# A fitted model's guesses for real and hypothetical materials

[ML-DFT-r2SCAN] orthorhombic TcRuB₄(011) (Pmma): surface energy σ = 3.0 J/m²